Estimated by a model fitted to DFT

With estimated HSE06, we obtain for the Fe_Hf–S_O center in monoclinic HfO2 (space group P2_1/c) (remark: shallow levels aren't counted) a (3+/2+) CTL above the VBM of 1.7 eV.